Machine-learned estimates follow: all values approximate what the named method would give, and none is a calculation or measurement. Some random noise has been added.

Within ML-predicted r2SCAN, the interfacial segregation energy for Sn at a site normally held by Si at the Mo3Si/SiGe(110) interface (remark: an idealized interface) comes to about -0.28 eV.
According to ML-predicted HSE06, the binding energy (energy released when two neutral defects form a neutral pair) for a single Mn interstitial and As substituting for Se in adjacent positions in the ZnSe lattice equals about 2.59 eV.
Here the energy of segregation (dopant at the optimal interface site minus dopant in the semiconductor) for the HfGa3/Si(110) heterointerface hosting one Te atom in place of a host Si atom (remark: an idealized interface) is given by ML-predicted r2SCAN as about -2.0 eV.
Estimated segregation energy (best interface site versus semiconductor bulk, negative values favour pile-up) for the Mn interstitial at the interface of Si(001) with an overlayer of La5Si3 (relaxed from COD 1531377) (remark: an idealized interface) (ML-predicted r2SCAN): about -1.7 eV.
The neutral-interstitial binding energy obtained with ML-predicted HSE06 for silicon containing the Ag interstitial attached to a single Bi3V defect is 1.92 eV.
Property: work of separation (relaxed, with the impurity staying on whichever surface gives the lower energy); system: Pb(001)/NiSi(111) (MnP structure) with F at 0.56 monolayer coverage between film and substrate (remark: this method has passed no lab check, and failed one on pairs that react); ML-predicted r2SCAN+rVV10 value: 1.1 J/m2.
We consider one Cr atom in an interstitial position sitting between the Pd3B (relaxed from COD 1511295) film and the Si(001) surface (remark: an idealized interface), for which the ML-predicted r2SCAN bulk-to-interface transfer energy (dopant energy at the best interface site minus that in the semiconductor) is -2.07 eV.
When the B-on-Ge substitution with Cr substituting for Ge as its nearest neighbour in SiGe, ordered as zinc blende (the real alloy is random) (remark: all defects neutral) is treated with ML-predicted HSE06, the defect-defect binding energy is 0.14 eV.
The value we adopt for the ML-predicted HSE06 complex binding energy (sum of the two neutral formation energies minus that of the neutral pair) of the nearest-neighbour configuration of Ta at an interstitial site and a single Nb atom replacing Si in SiGe, ordered as zinc blende (the real alloy is random) is about 1.4 eV.
In ML-predicted r2SCAN+rVV10, the work of separation (relaxed, with the impurity staying on whichever surface gives the lower energy) associated with Sn(100) in contact with YB6(111) (calcium hexaboride structure) across an interface containing Cl at an areal density of 2.6 nm^-2 (remark: this method has passed no lab check, and failed one on pairs that react) is 0.4 J/m2.
Turning to a single Ni interstitial sitting between the V film and the Si(110) surface (remark: an idealized interface), the ML-predicted r2SCAN minimum segregation energy (interface minus semiconductor interior, at the most favourable site) amounts to about -1.94 eV.
Within ML-predicted HSE06, the neutral complex binding energy for the P_Si substitutional defect paired with substitutional Co on the Ge site at nearest-neighbour distance in SiGe, ordered as zinc blende (the real alloy is random) comes to about 1.37 eV.
In this work, the neutral binding energy (referenced to the two isolated neutral defects, positive if pairing is favoured) for an added Ta atom on top of the layer immediately neighbouring one Zr atom adsorbed on the sheet in monolayer MoTe2 at the ML-predicted HSE06 level is 2.5 eV.
When substitutional C placed at the Cr3Si-on-SiGe(001) interface (remark: an idealized interface) is treated with ML-predicted r2SCAN, the interfacial segregation energy (energy at the preferred interface site, taking the semiconductor interior as zero) is -1.8 eV.
Note that the ML-predicted r2SCAN segregation energy (minimum dopant energy over interface sites minus its energy within the semiconductor) for C substituting for Si at an interface site in the Pt3Ga/Si(001) stack (remark: an idealized interface) is about -0.63 eV.
For RuAl(110) deposited over F at 9.7 atoms per nm² on orthorhombic perovskite-type LaScO3(001) (remark: not checked against measurements), ML-predicted r2SCAN gives the work of separation (relaxed, with the impurity staying on whichever surface gives the lower energy) as 1.5 J/m2.
Using ML-predicted r2SCAN, we find that the bulk-to-interface transfer energy (dopant energy at the best interface site minus that in the semiconductor) for an interface between amorphous Mg0.8Al0.2O1.1 and Si(001) containing one Mg atom in place of a host Si atom (remark: an idealized interface; a learned potential made the glass) is -1.1 eV.
For Ge (Fd-3m) in which the V_Ge defect has captured Mo at an interstitial site (remark: all defects neutral), we find the ML-predicted HSE06 pairwise binding energy to be 2.8 eV.
